Surrogate-model predictions for materials that may not exist (not first-principles results)

Calculations on Pd(111) on Ni2B(101) (CuAl2 structure) with ML-r2SCAN+rVV10 (remark: this method failed a lab check) yield a reversible work per unit area to separate the interface into two free surfaces of 4.07 J/m².